Machine-learning estimates, not calculations

{"compound": "Pt(111) on top of CaWO₄(112)", "method": "surrogate r²SCAN+rVV10", "remark": "this method failed a lab check: a work of adhesion's change between two substrates", "work of separation W_sep [J/m2]": 0.8}